Properties predicted by machine learning:

hafnium rhodium copper phosphide (Hf4RhCuP2) [Pm] / ML-r2SCAN / total DOS at the Fermi energy: 0.501 per eV per atom
Hf-V-Ga compound HfVGa3 [P6222] / ML-r2SCAN / total DOS at the Fermi energy: 0.322 per eV per atom